Estimates for ideal, clean interfaces

estimated r²SCAN+rVV10 gives Fddd RuGa2(010) on Cmc21 Zn2PN3(100) a separation work of 1.65 J/m².
estimated r²SCAN+rVV10 gives monoclinic TaS3(10-1) on antiperovskite Sr3BiN(100) (remark: this method failed a lab check: work of separation) a separation work of 0.98 J/m².